A fitted model's guesses for real and hypothetical materials (not first-principles results)

Ac2Sc2SnSiO (C2/m), (100) surface | ML-r2SCAN | H2O adsorption energy using the regularized-restored SCAN (r²SCAN) functional: -0.89 eV
La32N31S(110) surface (Pm-3m, No. 221) | an ML model of the study of adsorption in HSE06 (starting from r²SCAN's structures) | energy of oxygen adsorption with the Heyd–Scuseria–Ernzerhof (HSE06) functional: -0.81 eV
CrGa3V12(101) surface (Pmmm, No. 47) | an ML model of the study of adsorption in HSE06+D4 (starting from r²SCAN+rVV10's structures) | O adsorption energy (HSE06+D4): -2.85 eV
Al4PdSi2Tb2(001) surface (I4/mmm, No. 139) | ML-r2SCAN | OH adsorption energy using the regularized-restored SCAN (r²SCAN) functional: -1.76 eV